## ThTa2N (I4/mmm)
ML-r2SCAN results
cohesive energy: 7.36 eV/atom

## BaLa8AlNi7H7Au8 (R3m)
ML-r2SCAN results
cohesive energy: 4.14 eV/atom

## BaPaTaO6 (Pbcn)
ML-r2SCAN results
cohesive energy: 7.20 eV/atom

## Mn2Ta2O5 (R-3)
ML-r2SCAN results
cohesive energy: 6.43 eV/atom

## CaLa5Te8 (I-4)
ML-r2SCAN results
cohesive energy: 4.75 eV/atom

## YPtZr (Cmcm)
ML-r2SCAN results
cohesive energy: 6.17 eV/atom

## K3CeY2S6 (C2/m)
ML-r2SCAN+rVV10 results
cohesive energy: 5.05 eV/atom

## Cu9Ge (P-1)
ML-r2SCAN results
cohesive energy: 3.87 eV/atom

## Na3LaO3 (R-3)
ML-r2SCAN+rVV10 results
cohesive energy: 4.51 eV/atom

## Y3InS2 (Cm)
ML-r2SCAN results
cohesive energy: 5.09 eV/atom

## Fe8Pd7Rh8Au7 (P4/mmm)
ML-r2SCAN results
cohesive energy: 4.54 eV/atom

## Nb2SiSe4 (P2/m)
ML-r2SCAN+rVV10 results
cohesive energy: 5.02 eV/atom

## Fe2AlTeSe4 (P1)
ML-r2SCAN+rVV10 results
cohesive energy: 3.80 eV/atom

## Ra3AcSn2Zr2O12 (Pm)
ML-r2SCAN results
cohesive energy: 6.04 eV/atom

## HfZr5Tc6 (Immm)
ML-r2SCAN results
cohesive energy: 6.50 eV/atom

## Sn3O (Cccm)
ML-r2SCAN results
cohesive energy: 3.65 eV/atom

## La4AuAsS2 (P2/m)
ML-r2SCAN+rVV10 results
cohesive energy: 5.60 eV/atom

## Y8C3Se3S (R-3m)
ML-r2SCAN results
cohesive energy: 5.87 eV/atom

## TiNiAs2 (Pna21)
ML-r2SCAN results
cohesive energy: 4.37 eV/atom

## C17H16Ga (P21)
ML-r2SCAN+rVV10 results
cohesive energy: 5.05 eV/atom

## Cu2MnSn (Pmmn)
ML-r2SCAN+rVV10 results
cohesive energy: 3.86 eV/atom

## CaLa8Cu6Ir2 (R3m)
ML-r2SCAN results
cohesive energy: 4.49 eV/atom

## CaReSi (I41md)
ML-r2SCAN results
cohesive energy: 5.16 eV/atom

## La6Mn2Sn2Bi3 (P-3)
ML-r2SCAN+rVV10 results
cohesive energy: 4.42 eV/atom